Properties predicted by machine learning (not calculations)

compound & symmetry & theory & luminous transmittance T$_{lum}$ for a 10 nm thin film [%] \\
\hline
GaPdMgLa & #216 & ML-r²SCAN & 32.5 \\
Zn$_{16}$Ti & #63 & ML-r²SCAN & 9.5 \\
YCuPd6 & R-3m & ML-r²SCAN & 25.8 \\
AuU$_{2}$Si$_{8}$ & #123 & ML-r²SCAN & 15.2 \\
RuCo$_{2}$La$_{2}$Si & #99 & ML-r²SCAN & 23.2 \\
Ga$_{4}$Cu$_{3}$PRu$_{4}$ & #139 & ML-r²SCAN & 23.2 \\
Cr$_{2}$PC & #160 & ML-r²SCAN & 19.4 \\
Pd$_{6}$Mn$_{2}$B & #225 & ML-r²SCAN & 18.3 \\